# A fitted model's guesses (not simulated directly)

Crystal & Theory & Remark & Energy of formation ΔE_f [eV per atom] \\
\hline
melt-quenched amorphous TiGeAsSe (atomic ratio Ti:Ge:As:Se = 23:35:18:24) & ML-r2SCAN+rVV10 & a learned potential made the glass & -0.4 \\